These calculated values have been blurred a little, so none is exact

We ran approximate HSE06 on a single N interstitial paired with the S-on-N substitution at nearest-neighbour distance in w-AlN (remark: the host may rearrange around S_N–N_i(+2)) and found that its location of ε(+2/+1) above the valence band edge is 1.36 eV.

When a C_O substitution in alpha-quartz SiO2 (P3221) is calculated with approximate HSE06, the 0/-1 transition level relative to the CBM (downward) is 2.43 eV.

We ran approximate HSE06 on Si on Zn's site next to Si on Zn's site in wurtzite ZnO (remark: Si_Zn–Si_Zn(+4) may not be converged) and found that its defect-pair binding energy for Si_Zn(+2) + Si_Zn(+2) → Si_Zn–Si_Zn(+4) is -2.34 eV.

When a complex of substitutional Mg on the Hf site and C at a site normally held by O at nearest-neighbour separation in HfZrO4 (Pc) (an ordered alloy) is calculated with approximate HSE06, the E_C − ε(-1/-2) is 2.49 eV.

We ran approximate HSE06 on one O atom in an interstitial position immediately neighbouring one Nb atom in place of a host Zr atom in monoclinic ZrO2 (P21/c) and found that its binding energy of the -2 complex is 0.37 eV.

When a nearest-neighbor pair of substitutional N on the O sublattice and a N_O substitution in hafnon, HfSiO4 is calculated with approximate HSE06, the ε(+2/+1) − E_V is 1.94 eV.

When Zn occupying one In site and Zn at a site normally held by In on neighbouring sites in cubic In2O3 is calculated with approximate HSE06, the charge-neutral pair binding energy is 1.07 eV.

We ran approximate HSE06 on an Al_Si substitution in zircon, ZrSiO4 and found that its location of ε(0/-1) above the valence band edge is 0.48 eV.

When carbon-site boron next to silicon-site vanadium in 4H-CSi is calculated with approximate HSE, the binding energy of the complex (energy released on pairing) for B_{C}⁻¹ + vanadium_{Si}⁻¹ -> (B_{C}-vanadium_{Si})⁻² is -0.64 eV.

We ran approximate HSE06 on the Al_La-Si_La complex in hexagonal La2O3 (P-3m1) and found that its location of ε(+1/-1) above the valence band edge is 4.64 eV.

We ran approximate HSE06 on a complex of La on the Hf sublattice and the Mg-on-Hf substitution at nearest-neighbour separation in m-HfO2 (remark: the host may rearrange around La_Hf–Mg_Hf(-1)) and found that its binding energy for La_Hf(-1) + Mg_Hf(0) → La_Hf–Mg_Hf(-1) is 0.84 eV.

We ran approximate HSE06 on C_O + V_O complex [0] in SnO2 (rutile, unpaired electrons: 2) (remark: At the lowest form or the saddle a carrier is only weakly bound, and spreads over much of the supercell) and found that its rate-limiting migration barrier (along [0 0 1]) is 2.99 eV.

We ran approximate HSE06 on one S atom in place of a host Si atom paired with a vacancy left by a missing Si atom at nearest-neighbour distance in silicon (remark: at or just beyond a band edge in HSE06) and found that its transition level above valence band (+2/+1) is 0.05 eV.

We ran approximate HSE06 on interstitial H next to interstitial O in bixbyite Y2O3 and found that its fixed-charge binding energy (q = +2) is -0.1 eV.

When Ca substituting for Ga paired with Hf in place of one Ga atom in β-Ga2O3 is calculated with approximate HSE06, the transition level above valence band (+1/0) is 0.69 eV.

We ran approximate r2SCAN on the interstitial Co atom with charge +2 in GaN (P63mc) (wurtzite, unpaired electrons: 3) and found that its long-range migration barrier (within the (0 0 1) plane) is 0.77 eV.